ML-r2SCAN meta-GGA gives Cs3NaMo2S8 in P-3m1 an E_g (r2SCAN, no SOC) of 2.0 eV.
ML-r²SCAN+rVV10 with HSE06 band edges predicts that cubic titanium nitride (100) on tetragonal cadmium tin arsenide (110) (remark: this method failed a lab check) has an E_F − E_v at the interface of 0.4 eV.